In0.625Al0.375As0.5625P0.4375/In0.5Al0.5Sb on InP(110)
functional: ML-HSE06 with spin–orbit coupling
remark: this method failed a lab check
VBO (first layer relative to the second layer): -1.20 eV

a-Ta<sub>2</sub>O<sub>5</sub>-Al<sub>2</sub>O<sub>3</sub>-ZrO<sub>2</sub> (molar ratio 43.9:18.7:37.4)
functional: ML-r²SCAN with HSE06's shift
remark: a learned potential made the glass; this method failed a lab check
predicted Tauc-plot optical bandgap: 4.83 eV

Tm2Zn2O5/4H-SiC
functional: ML-r²SCAN with hybrid band edges
remark: a learned potential made the glass; this method failed a lab check; 4f levels left out
CBO (insulator relative to the semiconductor): -0.87 eV

KScS2 (space group R-3m, #166), S-site P
functional: an ML model of the study of a defect (r²SCAN, against HSE06's band edges, with one trapped carrier's self-interaction removed)
remark: further charges may be stable
defect formation energy E_f (EF at midgap, most favorable chemical potentials): 1.32 eV

Cu2MgSnS4 (space group C2/c, #15)
functional: ML-DFT-HSE06
predicted band gap: 1.29 eV

Mg3IO5F3 (space group Cmmm, #65)
functional: ML-r²SCAN+rVV10
incompressibility: 123 GPa

PdSb2(100)/K3OI(100) stack
functional: ML-r²SCAN+rVV10 with HSE06 band edges
remark: this method failed a lab check
electron injection barrier: 0.64 eV

InAlAs (In content 25%)/Al0.5Ga0.5As0.4375Sb0.5625 heterostructure, strained to Si (110)
functional: ML-HSE06 with spin–orbit coupling
remark: this method failed a lab check
CBO (second layer relative to the first layer): 0.05 eV

Ag2TaSbO6 (space group Fmmm, #69)
functional: ML-r²SCAN+rVV10
electron band mass: 0.38 m₀

KLuZn3CdTe6 (space group P2_13, #198)
functional: ML-DFT-r2SCAN
remark: without LO-TO splitting
maximum zone-center phonon frequency (no LO-TO splitting): 197 cm^-1

Co (space group Fm-3m), dilute Ga solute
functional: ML-DFT-r2SCAN
heat of solution ΔH_sol from the pure element: -0.52 eV

Rh in hcp Co at 550 K
functional: ML-DFT-r2SCAN
grain boundary segregation free energy: -0.19 eV

Ti2V4C3P3 (space group C2/c, #15)
functional: ML-DFT-r2SCAN
incompressibility: 219 GPa

GaW6CCl18 (space group P1, #1)
functional: ML-r²SCAN+U+rVV10
electron band mass: 19.1 m₀

Ca2Ni6SiP (space group R-3m, #166)
functional: ML-r²SCAN, quasi-harmonic to first order
r2SCAN-calculated average linear thermal expansivity at T = 300 K: 11.6 10⁻⁶/K

Al2O3 with a CaTi metal gate
functional: ML-DFT-r2SCAN
remark: a learned potential made the glass; this method failed a lab check
gate electrode EWF: 3.27 eV

(001)-oriented Ni4Cu4Ga surface (space group I4/mmm, #139)
functional: ML-DFT-PBEsol
surface energy per unit area: 2.10 J m⁻²

Nb2O5(110) (B-type pentoxide type)–Ir(111) interface
functional: ML-r²SCAN+rVV10 with HSE06 band edges
electron injection barrier: 1.49 eV

FeO2 (space group Pbca)
functional: ML-r²SCAN+U
enthalpy of formation: -1.27 eV per atom

Cu2WS4 (space group I-42m, #121), S-site N
functional: ML-r²SCAN+rVV10 with HSE06 band edges
remark: further charges may be stable
(0/−) thermodynamic transition level above the valence band edge: 0.92 eV

GaAsSb (Sb content 50%)/InAlP (In content 50%) heterostructure, strained to GaAs (001)
functional: ML-HSE06 with spin–orbit coupling
remark: this method failed a lab check
VBO (first layer relative to the second layer): 1.41 eV

AsNO5 (space group P2_1, #4)
functional: ML-r²SCAN+rVV10
enthalpy of formation: -0.67 eV per atom

Hg3Ga2Ge3O12 (space group I2_13, #199)
functional: ML-DFT-r2SCAN
enthalpy of formation: -1.45 eV per atom

Hf3Te2(001) with an InP(110) overlayer
functional: ML-r²SCAN+rVV10
remark: this method failed a lab check
interfacial work of separation: 0.32 J m⁻²